# Predictions of a model fitted to DFT for materials that may not exist (not simulated directly)

* Ag2Nd2LaCsSe6(103) slab [Cmcm]: ML-r2SCAN surface energy γ 0.46 J/m²
* GaPdZr4(112) slab [P4/mcc]: ML-r2SCAN surface energy γ 1.82 J/m²